Every entry in this file is a machine-learned estimate of what the listed functional would return, not a calculated or measured result. Some random noise has been added.

The value we adopt for the surrogate r2SCAN+rVV10 relaxed work of adhesion of Co(0001) on zircon-type ScPO4(100) with H at a dose of 2.6e14 cm^-2 between them (remark: this method failed a lab check: a work of adhesion's change between two substrates) is 0.6 J/m².
For a system consisting of one F atom in place of a host Ge atom with a single Cd atom replacing Si as its nearest neighbour in SiGe, ordered as zinc blende (the real alloy is random), the surrogate HSE06 pairing energy (isolated neutral defects minus neutral pair, positive if bound) is about 2.8 eV.
Result for the C_i defect located at the SiGe(001)/Pt2Si boundary (remark: an idealized interface), surrogate r2SCAN level, interfacial dopant segregation energy: -0.50 eV.
We report the surrogate r2SCAN interface segregation energy for the Hf3Si2/Si(111) interface with a single Ni interstitial (remark: an idealized interface) as -1.6 eV.
